Machine-learning estimates, not calculations

When Pm-3n V3Si(110) on Pm-3m Ca3PN(110) is calculated with ML-predicted r²SCAN+rVV10 (remark: this method failed a lab check: work of separation), the work of separation (WoS) is 2.69 J m⁻².